# Properties predicted by machine learning for known or invented materials (not calculations)

crystal & symmetry & case & functional & remark & result \\
\hline
Na$_{0.5}$Ag$_{0.5}$NbO$_3$/AgNbO$_3$ heterojunction, coherently strained to (001)-oriented AgNbO$_3$ & - & - & an ML model of a dielectric-dependent hybrid + spin-orbit coupling & this method failed a lab check & VBM of Na$_{0.5}$Ag$_{0.5}$NbO$_3$ relative to AgNbO$_3$ -0.14 eV \\
β-AlGaO$_3$/β-Al$_{1.5}$Ga$_{0.5}$O$_3$ heterojunction, coherently strained to (001)-oriented β-Al$_{0.5}$Ga$_{1.5}$O$_3$ & - & - & an ML model of a dielectric-dependent hybrid + spin-orbit coupling & this method failed a lab check & CBM of β-Al$_{1.5}$Ga$_{0.5}$O$_3$ relative to β-AlGaO$_3$ 0.38 eV \\
ScSi$_3$C$_3$ & C2/m, #12 & - & ML-r²SCAN & - & G 132 GPa \\
interface between In(101) and Si$_3$N$_4$(0001) (α-silicon nitride structure) & - & - & ML-r²SCAN+rVV10 & this method failed a lab check & ideal work of separation (W$_{sep}$) 0.99 J/m^2 \\
ZnLu$_4$Ni & Cmc2$_1$, #36 & (010) facet & ML-r²SCAN & - & workfunction 3.21 eV \\
Im-3m Li(110) on P2/c LuTaO4(010) & - & - & ML-r²SCAN+rVV10 & this method failed a lab check & separation work 0.95 J/m^2 \\
TiNb4 & Fmmm & - & ML-r²SCAN & - & bulk resistivity at room temperature 41.3 μΩ-cm \\
a-ZrO$_2$ with a crystalline Ti$_3$Hf metal gate, with 4.5 interfacial O atoms per nm² & - & - & ML-r²SCAN & a learned potential made the glass; this method failed a lab check & Φ$_m$,eff 3.50 eV \\